# ML estimates for materials that may not exist

CsRb2CrH6 (Fm-3m) / ML-HSE06 / predicted minimum direct band gap 4.6 eV